Estimates, from a fitted model

# ML-estimated band gap E_g [electronvolts]; ML-estimated hardness [GPa]; ML-estimated thermal conductivity [W/m·K]
Y5Se7, 2.11, 2.80, 2.24
BaY2S4, 2.95, 3.13, 1.89
ZrCu5B2O10, 2.22, 7.4, 2.89
In8S2.17Te12.83, 1.08, 1.27, 0.58
SnH5CI1.67Br1.33N2, 1.86, 1.02, 1.08
F4La20O63W12, 3.78, 6.3, 1.88
Sm15B8N25, 2.82, 9.7, 3.51
tetragonal CuGa0.81In0.19Se2 [I-42d], 1.51, 3.09, 3.51
NdFe0.4Cr0.6O3, 1.93, 10.8, 3.84
Cd(In15Se23)2, 1.72, 1.84, 1.36
KAgGeS3, 2.55, 1.33, 0.56
Ho2SnPd2S9, 1.22, 3.40, 2.46
monoclinic TlGaSe1.2S0.8 [C2/c], 2.11, 1.08, 0.73
CeGeTe2P2S6, 1.92, 2.10, 1.07
Cd4AgAs3, 0.40, 1.80, 1.38
CaCuTeF, 2.71, 2.50, 1.72